Output of a DFT surrogate for known or invented materials

ML-RPBE run on Ca7Ni7SnP8 (001) surface (space group P4/nmm) finished: N adsorption energy (RPBE) = 0.09 eV
ML-RPBE run on CuCd2IrO6 (space group P21/c), (111) surface finished: O adsorption energy (RPBE) = 2.13 eV
ML-RPBE run on IrPt (0001) surface (space group R-3m) finished: DFT-RPBE OOH adsorption energy = 4.21 eV
ML-RPBE run on ZrIr2Si2 (001) surface (space group I4/mmm) finished: H adsorption energy (RPBE) = -0.21 eV
ML-DFT-r2SCAN run on ordered Ba0.5Ca0.5Mg5 (501) surface (space group Pmmm) finished: r²SCAN ΔE_ads(H) = -0.56 eV
an ML model of the study of adsorption in HSE06+D4 (starting from r2SCAN's structures) run on Y2CrN3 (space group P4mm), (001) surface finished: adsorption energy of hydrogen from HSE06 with the D4 dispersion correction = -0.50 eV
ML-RPBE run on BaAu3GaS4 (space group Pna21), (100) surface finished: Cl adsorption energy (RPBE) = -0.15 eV
an ML model of the study of adsorption in HSE06 (starting from r2SCAN's structures) run on RhSc (11-20) surface (space group P6_3/mmc) finished: HSE06 adsorption energy of H = -0.92 eV
ML-RPBE run on KTa2Mo2As8N16 (001) surface (space group Amm2) finished: DFT-RPBE CO adsorption energy = -0.15 eV
ML-RPBE run on TiHf2Mn2N4 (10-1) surface (space group C2/m) finished: H adsorption energy (RPBE) = -0.28 eV
ML-RPBE run on CaPd5 (10-10) surface (space group P6/mmm) finished: H adsorption energy (RPBE) = -0.51 eV
ML-RPBE run on La3Ag4In2 (001) surface (space group C2/m) finished: N adsorption energy (RPBE) = -1.13 eV
ML-DFT-r2SCAN run on Zr2CTe2 (01-11) surface (space group P-3m1) finished: r²SCAN ΔE_ads(N) = 0.02 eV
ML-DFT-r2SCAN run on TiGeSb (110) surface (space group P4/nmm) finished: r²SCAN ΔE_ads(H) = -0.30 eV
ML-RPBE run on LaAu3Sn4 (space group P4/mmm), (103) surface finished: O adsorption energy (RPBE) = -0.37 eV
ML-RPBE run on CaIrIn2 (010) surface (space group Cmcm) finished: O adsorption energy (RPBE) = -0.75 eV
ML-RPBE run on Bi2P7Pt5S2 (space group P-4m2), (110) surface finished: DFT-RPBE OH adsorption energy = -0.28 eV
ML-DFT-r2SCAN run on LiLuPt6Ag2C2 (space group Amm2), (001) surface finished: r²SCAN ΔE_ads(H) = -0.44 eV
ML-RPBE run on Co2AlC (102) surface (space group Cm) finished: H adsorption energy (RPBE) = -0.37 eV
ML-RPBE run on Pd5MgCd3In (space group C2/m), (001) surface finished: DFT-RPBE OH adsorption energy = 0.28 eV
ML-RPBE run on ScPd2In4 (102) surface (space group P4/mmm) finished: N adsorption energy (RPBE) = -0.47 eV
ML-RPBE run on TlAgZrTeSeS (011) surface (space group P2_1/m) finished: DFT-RPBE CO adsorption energy = -0.25 eV
an ML model of the study of adsorption in HSE06+D4 (starting from r2SCAN+rVV10's structures) run on MoReTc2 (001) surface (space group P4_2/mmc) finished: energy of adsorption of CO from the D4-corrected HSE06 hybrid functional = -2.47 eV
ML-RPBE run on Au6PdZn (100) surface (space group I4/mmm) finished: O adsorption energy (RPBE) = 1.94 eV